## AgInF4 [P3_1, #144]
ML-DFT-HSE06 results
estimated E_gap: 2.97 eV

## Pd2Si on c-BN(001)
ML-r2SCAN with HSE06 band edges results
remark: this method failed a lab check
Ec − EF at the interface: 3.27 eV

## Mg0.75Si0.25O0.54N0.48 glass
ML-r2SCAN with HSE06's shift results
remark: a learned potential made the glass; this method failed a lab check
estimated band gap energy by the Tauc method: 3.65 eV

## TaPd2 on AlSb(001)
ML-r2SCAN with HSE06 band edges results
remark: this method failed a lab check
Ec − EF at the interface: 0.99 eV

## molybdenum containing dissolved tin at 750 kelvin
ML-DFT-r2SCAN results
GB segregation free energy: -0.90 eV

## film of ruthenium dioxide (110) on bismuth ruthenate (100)
ML-r2SCAN+rVV10 results
remark: this method failed a lab check
interfacial work of separation: 1.37 J m-2

## SrZr3CS5(100) slab [Cmcm, #63]
ML-r2SCAN+rVV10 results
surface energy: 0.62 J m-2

## CsAg2AsO4 [P1, #1]
ML-DFT-r2SCAN results
effective mass of holes: 2.22 m_0